Properties predicted by machine learning for real and hypothetical materials:

[ML-r2SCAN meta-GGA] InSn2La [P63/mmc, #194]: resistivity at 300 K = 36 μΩ cm
[ML-r2SCAN+rVV10] interface between Cd(0001) and Mo-terminated A15-structured Mo3Si(001) (remark: this method failed a lab check): work of separation = 2.2 J/m²
[ML-r2SCAN+rVV10] Li(110) on ZrO2(001) (baddeleyite structure) (remark: this method failed a lab check): work of separation = 1.6 J/m²
[ML-HSE06 + spin-orbit coupling] interface of Ga0.8125Al0.1875N with Ga0.8125In0.1875N, strained to AlN (0001) (remark: this method failed a lab check): electron barrier from the first layer into the second = -0.8 eV
[ML-r2SCAN with HSE06 band edges] Bi2Te6O21 [P-1, #2], point defect Vac_O (remark: further charges may be stable): transition level above valence band (0/-1) = 2.5 eV
[ML-r2SCAN meta-GGA] Cs3B12H12Br [R-3m, #166]: mean electron effective mass = 0.4 electron masses
[ML-r2SCAN, from the Fermi surface] P3Co [P4/nmm, #129]: mean plasma frequency = 3.2 eV
[ML-r2SCAN meta-GGA] ZrNiAl4 [F-43m]: plasma frequency = 2.3 eV
[ML-r2SCAN with HSE06 band edges] FeGe contact to Si(111) (remark: this method failed a lab check): electron barrier = 0.4 eV
[ML-r2SCAN+U] Ga7Ge7O16 [P21/c]: mean electron effective mass = 1.5 electron masses
[ML-r2SCAN+rVV10] amorphous H52B26Si22 at 2.020 g/cm³ (remark: a learned potential made the glass): Young's modulus = 102 GPa
[ML-r2SCAN with HSE06 band edges] BeZnSi2N4 [I-4, #82], point defect Al_Zn (remark: further charges may be stable): transition level above valence band (+1/0) = 4.7 eV
[ML-r2SCAN+U] Zn2VO(PO4)2 [I4cm]: mean electron effective mass = 19 electron masses
[ML-r2SCAN meta-GGA] amorphous Sb27In7Te66 (remark: a learned potential made the glass): static dielectric constant = 41
[ML-r2SCAN+rVV10 with HSE06 band edges] interface between Pd(001) and BaO-terminated cubic perovskite-structured BaTiO3(001): electron barrier = 1.8 eV
[ML-r2SCAN+rVV10] MgNa2SiS4 [P2/m, #10] (remark: without LO-TO splitting): highest zone-center phonon frequency = 474 cm⁻¹
[ML-r2SCAN+rVV10 with HSE06 band edges] PbF2(111)/SiC(100) [F-43m] junction, fit 2: valence offset (film less substrate) = -2.1 eV
[ML-RPBE] LuMnAs4 [P2/m], (10-1) surface: adsorption energy of N by RPBE = 0.7 eV
[ML-r2SCAN+rVV10] Bi4Ba3O12(310) [Im-3m, #229]: surface energy = 1.0 J/m²
[ML-r2SCAN+rVV10 with HSE06 band edges] monolayer α-In2Se3 (octahedral In down) on Nb(110) (remark: this method failed a lab check): electron barrier = 0.4 eV
[ML-r2SCAN with HSE06 band edges] ZrO2 [P21/c, #14], point defect In_Zr (remark: further charges may be stable): transition level above valence band (+1/0) = 0.5 eV
[ML-r2SCAN meta-GGA] Hf [P63/mmc, #194], dilute solid solution of rhodium: heat of solution from its element = -0.2 eV
[ML-r2SCAN meta-GGA] film of Rh3Al on a-HfSiO4 (remark: a learned potential made the glass; this method failed a lab check): effective work function = 4.7 eV
[ML-r2SCAN with HSE06 band edges] BaBr2·H2O [Pnma, #62], point defect Vac_O, in the growth that favours it most (remark: further charges may be stable): formation energy with Fermi level in mid gap = 1.7 eV
[ML-HSE06 + spin-orbit coupling] interface of AlP0.0625As0.9375 with AlSb0.0625As0.9375, strained to InP (110) (remark: this method failed a lab check): electron barrier from the first layer into the second = 0.1 eV
[ML-HSE06 hybrid DFT] ZnInF5 [P212121], Sn on In's site (remark: further charges may be stable): transition level above valence band (+1/0) = 5.0 eV
[ML-r2SCAN+rVV10 with HSE06 band edges] Au(111)–1L-SnS2 interface (remark: this method failed a lab check): electron barrier = 0.2 eV
[ML-HSE06 hybrid DFT] Bi2Te2S [R3]: estimated band gap = 1.0 eV
[ML-r2SCAN+rVV10 with HSE06 band edges] HoTl(110) deposited on SiC(110) [F-43m], fit 2 (remark: this method failed a lab check; 4f levels left out): electron barrier = 0.6 eV
[ML-r2SCAN+rVV10 with HSE06 band edges] ordered Zn0.75Mg0.25S [P-43m, #215], point defect S_i (remark: further charges may be stable): transition level above valence band (+1/0) = 0.6 eV
[ML-r2SCAN meta-GGA] film of CoRu on a-HfO2 (remark: a learned potential made the glass; this method failed a lab check): effective work function = 4.4 eV
[ML-r2SCAN meta-GGA] Ga3PdZr [P-62m, #189]: plasma frequency = 3.4 eV